Wherever a method is named below, the value is a machine-learned estimate of what it would give, not a calculation or measurement. Some random noise has been added.

Evaluating the relaxed separation work (lower of the values for leaving the impurity on the film or on the substrate) for Zr(0001) in contact with La2O3(0001) across an interface containing 6.5 atoms of F per square nanometre (remark: not checked against measurements) with ML-r²SCAN gives 1.4 J/m2.
Applied to the Ta(110)-on-YOF(0001) interface carrying 0.25 ML of Mg (remark: this method failed a lab check: a work of adhesion's change between two substrates), ML-r2SCAN+rVV10 gives the work of adhesion (energy per area to part the interface into relaxed surfaces, leaving the impurity where the energy is lower) as 0.7 J/m2.
The ML-r²SCAN data give the relaxed work of adhesion for the CuAu(101)/TaSi2(11-21) interface with P at a coverage of 0.61 ML (remark: not checked against measurements) as 0.8 J/m2.
Estimated relaxed film-substrate work of separation for the interface between K(110) and TiSi(001) containing 8.5e14 S atoms per square centimetre (remark: not checked against measurements) (ML-r²SCAN): 0.9 J/m2.
[ML-r2SCAN+rVV10] The film-substrate work of separation (including relaxation, with the impurity remaining on the surface where it is more stable) for Sn(100) on ZrSiO4(101) with 1.1e15 Al atoms per square centimetre where the two meet (remark: this method failed a lab check: a work of adhesion's change between two substrates) is 1.2 J/m2.
If you need the work of separation (relaxed separated slabs minus the joined interface, per unit area, with the impurity on its preferred side) for the Ru(0001)/Zr-terminated CaZrO3(010) interface after the addition of 7.3e14 H atoms per square centimetre (remark: this method failed a lab check: a work of adhesion's change between two substrates), ML-r2SCAN+rVV10 gives 1.2 J/m2.
For a layer of CuPd(110) on a substrate of RuO2(100) with 6.2e14 C atoms per square centimetre sandwiched between them (remark: not checked against measurements), ML-r²SCAN gives the work of separation (relaxed separated slabs minus the joined interface, per unit area, with the impurity on its preferred side) as about 1.2 J/m2.
As for the interface between TiN(001) and CoSi(001) containing 5.2e14 atoms/cm² of B (remark: not checked against measurements), the interfacial work of separation with ML-r²SCAN comes out at 1.46 J/m2.
[ML-r²SCAN] The relaxed adhesion energy (work per area to split the interface, minimized over which surface keeps the impurity) for rock salt-structured TaN(110) covered first with H at a dose of 8.6e14 cm^-2 and then with CuAu(101) (remark: not checked against measurements) is 0.67 J/m2.
Using ML-r²SCAN, we find that the relaxed separation energy per unit area for the Pt(001)/O-terminated PdCoO2(0001) interface after the addition of a sheet density of 1.2e15 S atoms per cm² (remark: not checked against measurements) is 0.1 J/m2.
What does ML-r²SCAN give for the relaxed work of separation (impurity left on the energetically preferred surface) of the CuZn(110)/Ni2B(101) interface after the addition of an amount of S equivalent to 0.44 ML (remark: not checked against measurements)? 1.2 J/m2.
Checked the ML-r²SCAN relaxed separation energy per unit area for the Ag(111)/VSi2(11-21) stack with an amount of Cl equivalent to 0.57 ML between the layers (remark: not checked against measurements) and got 0.5 J/m2.
Modelling a film of Ag(111) on InTaO4(010) with 8.0 P atoms per square nanometre at the interface (remark: not checked against measurements) with ML-r²SCAN, one finds that the relaxed film-substrate work of separation is about 0.5 J/m2.
Question: For the W(110)/Si-terminated CoSi(111) boundary decorated with 1.0e15 atoms/cm² of B (remark: this method has passed no lab check, and failed one on pairs that react), what is the work of separation in ML-r2SCAN+rVV10? Answer: 4.4 J/m2.
For the work of separation (relaxed separated slabs minus the joined interface, per unit area, with the impurity on its preferred side) for an overlayer of Ir(111) on Sr-terminated SrHfO3(010) with F at an areal density of 5.0 nm^-2 at the buried interface (remark: this method failed a lab check: a work of adhesion's change between two substrates), the ML-r2SCAN+rVV10 value is 1.23 J/m2.
